Estimates, from a fitted model

# ML-estimated Debye temperature [K]; ML-estimated polycrystalline shear modulus [gigapascals]; ML-estimated enthalpy of formation [eV/atom]; ML-estimated atomic volume [Å³/atom]; ML-estimated bulk modulus K [gigapascals]
SrMg₂P₂: 424 42 -1.13 23.2 55
Nb₀.₅₄Mo₀.₄₆B₂: 802 210 -0.58 8.73 290
Rb₈PtO₆: 190 13 -1.29 22.6 34
CuY₂MgO₅: 493 67 -3.04 12.17 140
CuBi3: 119 13 0.05 27.6 39
Hg1.2Pb0.8Os2O7 [Fd-3m]: 290 55 -1.07 13.14 150
LiN: 576 37 -0.33 9.28 47
Ca2CuGe3: 329 40 -0.52 21.7 59
Sr₂.₈₅Ca₀.₁₅Ti₂O₇: 522 80 -3.41 12.84 150
TbAgSi₂: 380 55 -0.52 18.61 100
Sc₂Re₃Sb₄: 279 62 -0.37 20.1 130
YAl₉SnRu₇: 448 90 -0.64 15.16 170
Nd₃Si₁₃Rh₄: 422 69 -0.70 16.67 130
CrN0.99Si0.01: 758 180 -0.73 8.45 270
PrPbAu₄ [F4̄3m]: 151 25 -0.48 20.9 100
LaNd₃TeSeO₄: 279 38 -3.27 20.3 80
LaPd2Bi2: 160 21 -0.76 23.8 80
SmCo₉N₄: 419 80 -0.24 10.68 200
Gd₃C₄: 374 62 -0.39 15.16 110
Rb₂Nb₂V₇HO₂₄: 353 28 -2.43 14.65 52
Tm₆CdS₁₀: 259 30 -2.13 23.6 77
Mg₃Sb₁.₉₅S₀.₀₅: 228 15 -0.50 26.1 39
Li₆CaSc₉P₆: 426 37 -0.97 18.85 64
Al₂₃Tm₆: 369 43 -0.34 19.00 80
PClS: 189 7.6 -0.50 25.1 12
K₂Se₃H₂₇N₈: 281 7.9 -0.38 11.21 15
RbCuHfTe₃: 153 16 -0.89 30.0 29
MgBi: 159 16 -0.27 29.1 35
PrNb₂Si₂C: 440 100 -0.69 16.79 150
Co₀.₉₆Cu₀.₀₄FeMnGa: 360 62 -0.19 12.15 160
Y₀.₉₈Ca₀.₀₂: 242 25 -0.08 33.4 41
Ni0.99Ir0.01: 463 80 0.00 10.97 190